Surrogate-model predictions for real and hypothetical materials (not calculations):

Calculations on R3m InSe(0001) on P31c Si3N4(10-10) with ML-r²SCAN+rVV10 with HSE06 band edges yield a VBO (film − the substrate) of 0.47 eV.
Calculations on CaNi₂Pd₅ (Immm) with ML-DFT (r2SCAN) yield a ΔH_f of -0.19 eV per atom.